As for Cu3As1.9Se0.1O8, its ML-estimated Young's modulus is 90 GPa.
Cd$_{0.44}$Hg$_{0.56}$Te (RT): ML-estimated band gap energy = 0.58 electron-volts
The reference value for the ML-estimated atomic volume of Ca$_2$Nb$_2$O$_{10}$Se is 13.50 Å^3.
The ML-estimated enthalpy of formation from the elements characteristic of Na$_3$Er$_2$Cr$_2$F$_{15}$ is -3.60 eV/atom.
It is known that IrO$_7$P$_2$ has an ML-estimated total thermal conductivity of 33.5 W m⁻¹ K⁻¹.
Similarly, the ML-estimated thermal conductivity of BaAl$_2$GeS$_6$ (#146) is 0.80 W m⁻¹ K⁻¹.
As a reference point, La2DyNiPO8 has an ML-estimated modulus of elasticity of 161 gigapascals.
At ambient conditions the ML-estimated thermal conductivity of KCo3IBr6 is 0.75 W/(m K).
% InSb$_2$Se$_4$Cl: ML-estimated energy gap = 1.12 electron volts
In contrast, Lu$_{0.7}$Dy$_{0.3}$VO$_4$ has an ML-estimated energy gap of 3.5 eV.
Yb3Tl2S2 [R-3m] datasheet
ML-estimated cell parameter c (typ.): 1.838 nm
Correction: the ML-estimated energy gap of MgGa$_6$Ge$_2$S$_{14}$ is 3.29 eV.
Y3Cr2.5Ga2.5O12    ML-estimated band gap    3.7 electronvolts
The ML-estimated smallest direct gap of CdC$_6$Hg$_3$N$_6$Se$_6$Br$_2$ is generally given as 5.08 eV.
Likewise, Al$_7$Te$_{9.92}$S$_{0.08}$ possesses an ML-estimated band-gap energy of 1.6 eV.
GeZn2 is associated with an ML-estimated static dielectric constant of 21.